# Neural-network predictions (not first-principles results)

[ML-hybrid DFT (HSE06)] olivine-type Mn2GeSe4: predicted Eg = 1.40 eV
[ML-HSE06+D3] BaMnSc2S5 [Cmcm, No. 63]: predicted Eg = 2.17 eV
[ML-hybrid DFT (HSE06)] CuPtO4 [Cmmm]: predicted Eg = 0.00 eV
[ML-hybrid DFT (HSE06)] KZn2(BO3)Cl2 [R32, No. 155]: predicted Eg = 5.65 eV
[ML-hybrid DFT (HSE06)] KNi2CoO6 [C2/m, No. 12]: predicted Eg = 2.98 eV
[ML-hybrid DFT (HSE06)] Sr2CoAlO5 [P1, No. 1]: predicted Eg = 2.63 eV
[ML-GW (G0W0@r2SCAN)] AgCuAl2Te4 [I-4, No. 82]: predicted Eg = 2.03 eV
[ML-hybrid DFT (HSE06)] Cs2CuCrAg4 [C2/c, No. 15]: predicted Eg = 0.00 eV
[ML-hybrid DFT (HSE06)] CaSNO6 [R3, No. 146]: predicted Eg = 3.49 eV
[ML-hybrid DFT (HSE06)] LaVFe2Pd5Se4 [P4mm]: predicted Eg = 0.00 eV
[ML-hybrid DFT (HSE06)] CaNiSn [Pnma, No. 62]: predicted Eg = 0.00 eV
[ML-GW (G0W0@r2SCAN)] Ag2ZnGeTe2S2 [C2, No. 5]: predicted Eg = 1.15 eV
[ML-hybrid DFT (HSE06)] AlHTe [C2, No. 5]: predicted Eg = 2.73 eV
[ML-hybrid DFT (HSE06)] RbLiAl2Te4 [P4/mcc, No. 124]: predicted Eg = 2.36 eV
[an ML model of an optimally tuned hybrid with spin-orbit coupling] Zn2SnSiH4 [Pc, No. 7]: predicted Eg = 1.97 eV
[ML-hybrid DFT (HSE06)] Sr4As2Se [I-42d, No. 122]: predicted Eg = 2.11 eV
[ML-hybrid DFT (HSE06)] Mg8WO4(SO4)7 [Cm, No. 8]: predicted Eg = 5.94 eV
[ML-hybrid DFT (HSE06)] SrCa7In4Te4S8 [C2/c, No. 15]: predicted Eg = 1.92 eV
[ML-hybrid DFT (HSE06)] Mg4Al8SnGe3As16 [I-4, No. 82]: predicted Eg = 1.75 eV
[ML-G0W0 with spin-orbit coupling] KZn2AlSe4 [I-42m, No. 121]: predicted Eg = 3.21 eV
[ML-hybrid DFT (HSE06)] Ag4YP10 [R3m, No. 160]: predicted Eg = 0.00 eV
[ML-HSEsol] SrZn23Be6Se30 [P1, No. 1]: predicted Eg = 2.69 eV
[ML-hybrid DFT (HSE06)] Pu2RaZnAs2N2 [C2/c, No. 15]: predicted Eg = 0.21 eV
[ML-HSE06+D3] Cs2NdTbTe4 [P2/m, No. 10] (remark: 4f levels left out): predicted Eg = 1.82 eV